Predictions of a model fitted to DFT for materials that may not exist (not simulated directly):

With ML-r2SCAN, we obtain for Y₄In₃Si (Pmm2) a plasma frequency of 2.87 eV.

Calculations on Fe₁₄ZnGe (Cmmm) with ML-r2SCAN yield a plasma frequency of 4.59 eV.

With ML-r2SCAN, we obtain for CaZn2GeSi (P4/nmm) a plasma frequency of 4.54 eV.

Calculations on La₂ZnSn₃ (Cm) with ML-r2SCAN yield a plasma frequency of 1.71 eV.

Calculations on NiCuAuPd (Pmmm) with ML-r2SCAN yield a plasma frequency of 5.31 eV.

With ML-r2SCAN, we obtain for Ba2Se8In (C2/m) a plasma frequency of 2.41 eV.

Calculations on Na4Li9Cu6Sn6Hg8 (R3m) with ML-r2SCAN yield a plasma frequency of 4.45 eV.

Calculations on Mg₄Sn₃ (R3̄) with ML-r2SCAN yield a plasma frequency of 5.44 eV.

With ML-r2SCAN, we obtain for TiV₃Fe₄ (P4/mmm) a plasma frequency of 4.58 eV.

Calculations on Tb2Ni4AlAs3 (P-4m2) with ML-r2SCAN yield a plasma frequency of 3.91 eV.

Calculations on AlFeCo₂C (P4/mmm) with ML-r2SCAN yield a plasma frequency of 2.43 eV.

Calculations on Nb₆V₄In₆Ga₇Sn (Pmmn) with ML-r2SCAN yield a plasma frequency of 2.15 eV.